Estimates, from a fitted model

For each compound: ML-estimated bulk modulus [GPa]; ML-estimated volume per atom [Å³ per atom]; ML-estimated thermal conductivity λ [W/(m K)]; ML-estimated Vickers hardness [GPa]
ZrTe1.98Se0.02: 30 30 2.8 1.19
NiGaO2: 190 10.4 51 8.0
Fe12CdTa2P9: 190 12.3 3.4 10.5
Ti0.95Hf0.05C0.98: 240 10.7 37 29.2
NdTi6In6: 90 20 10 3.73
Cs0.2K0.8H: 13 25 2.4 0.87
CaBa2Si2O7: 90 15.1 1.8 5.8
Ta0.3W0.7: 280 16.5 100 6.5